Estimated by a model fitted to DFT

| compound | functional | remark | ideal work of separation [J/m^2] |
|---|---|---|---|
| CoGe₂(111) [Cmce]/Pt₂Si₃(101̄0) [P6₃/mmc] | ML-estimated r²SCAN+rVV10 | - | 2.05 |
| Na(100) [Im3̄m]/Yb(100) [Fm3̄m] | ML-estimated r²SCAN+rVV10 | - | 0.72 |
| Pt₃Sn(111)–ZrO2-terminated cubic perovskite-type BaZrO₃(001) interface | ML-estimated r²SCAN+rVV10 | this method failed a lab check: a work of adhesion's change between two substrates | 1.14 |
| MgO(100) [Fm3̄m]/BiGaO₃(001) [Pcca] | ML-estimated r²SCAN+rVV10 | - | 0.55 |
| CrB₄(100) [Pnnm]/MgPdF₆(011̄2) [R3̄] | ML-estimated r²SCAN+rVV10 | this method failed a lab check: work of separation | 4.51 |
| FeSn(101̄0) [P6/mmm]/PdHg(110) [P4/mmm] | ML-estimated r²SCAN+rVV10 | - | 2.06 |
| PdTe(101̄0) [P6₃/mmc]/PtCoO₂(011̄2) [R3̄m] | ML-estimated r²SCAN+rVV10 | - | 1.07 |
| Ta(110)–cuprite-type Cu₂O(111) interface | ML-estimated r²SCAN+rVV10 | this method failed a lab check: a work of adhesion's change between two substrates | 3.61 |
| Ra(100) [Im3̄m]/LiI(100) [Fm3̄m] | ML-estimated r²SCAN+rVV10 | this method failed a lab check: work of separation | 0.36 |
| P4/nmm BiOCl(001) on I-4 Cu2ZnSnSe4(100) | ML-estimated r²SCAN+rVV10 | - | 0.31 |
| Fm-3m TiC(100) on Fd-3m MgRh2O4(100) | ML-estimated r²SCAN+rVV10 | this method failed a lab check: work of separation | 2.64 |
| TiN(001)–C49-type ZrSi₂(001) interface | ML-estimated r²SCAN+rVV10 | this method has passed no lab check, and failed one on pairs that react | 1.79 |
| ZnS(100) [F4̄3m]/GaSe(0001) [P6̄m2] | ML-estimated r²SCAN+rVV10 | - | 0.24 |
| R-3 MgPSe3(0001) on R3m MoS2(0001) | ML-estimated r²SCAN+rVV10 | - | 0.27 |
| LaRh₂(111) [Fd3̄m]/LiRhO₂(0001) [R3̄m] | ML-estimated r²SCAN+rVV10 | this method failed a lab check: work of separation | 2.34 |
| Fm-3m Ag(100) on Fm-3m Cs2PtCl6(100) | ML-estimated r²SCAN+rVV10 | this method failed a lab check: work of separation | 0.26 |
| PdSb₂(110) [Pa3̄]/TaRu(101) [P4/mmm] | ML-estimated r²SCAN+rVV10 | - | 2.86 |
| P63/mmc Ti3Al(20-21) on P63/mmc V2AlC(0001) | ML-estimated r²SCAN+rVV10 | - | 4.99 |
| MgCu₂(111) [Fd3̄m]/Nd(0001) [P6₃/mmc] | ML-estimated r²SCAN+rVV10 | - | 2.4 |
| R-3m TlBiS2(10-11) on R-3m RbHoS2(10-11) | ML-estimated r²SCAN+rVV10 | - | 0.89 |
| Ag₃Sn(001) [Pmmn]/LaCu₂(0001) [P6/mmm] | ML-estimated r²SCAN+rVV10 | - | 2.03 |
| Cu(111) [Fm3̄m]/TaSi₂(0001) [P6₄22] | ML-estimated r²SCAN+rVV10 | - | 3.54 |
| Mo(100) [Im3̄m]/Ta₅N₆(0001) [P6₃/mcm] | ML-estimated r²SCAN+rVV10 | - | 2.79 |
| Fm-3m Rb2Se(110) on Pnma NdRhO3(001) | ML-estimated r²SCAN+rVV10 | - | 1.12 |